# Predictions of a model fitted to DFT for materials that may not exist

PtBr [C2/m]; ML-r2SCAN+rVV10 shifted to the HSE06 gap; onset of direct absorption at 1 per μm: 1.47 eV
NiCoSb4O12 [P1]; ML-r2SCAN+U and HSE06; reflectance below the gap: 0.116